Please note that all values here are machine-learned estimates of the indicated method's results, not actual calculations or measurements. Some random noise has been added.

What does surrogate DFT-HSE06 give for the total vacancy-dopant binding energy of a single TeCV defect in α-germanium (remark: all defects neutral)? about 3.0 eV.
For Ga on Zr's site next to Y on Zr's site in HfZrO4 (Pc, an ordered alloy), we find the surrogate DFT-HSE06 binding energy for neutral pair from neutral constituents (positive means attraction) to be 0.52 eV.
Q: What is the surrogate DFT-HSE06 binding energy (positive if they attract) (between neutral defects) for the Cl-vacancy pair (Clᵢ–V_In) in cubic In₂O₃? A: 4.9 eV.
The surrogate DFT-HSE06 binding energy (positive if they attract) (between neutral defects) for the (Ta$_{Ge}$–Y$_{Si}$) defect complex in zincblende Si$_{0.5}$Ge$_{0.5}$ (an ordered alloy) is about 3.0 eV.
In surrogate DFT-HSE06, the incremental interstitial binding energy associated with α-Ge containing the Au_i defect attached to a dopant-vacancy complex of composition Mg4V (remark: all defects neutral) is about 4.38 eV.
The surrogate DFT-HSE06 result for the E_bind (neutral pair from neutral constituents, > 0 is attractive) of the C_Ge–O_Ge complex in diamond-cubic Ge is about 0.3 eV.
The value we adopt for the surrogate DFT-r2SCAN interfacial segregation energy of Se substituting for Si at an interface site in the amorphous HfSiO4/Si(001) stack (remark: an idealized interface; a learned potential made the glass) is -2.15 eV.
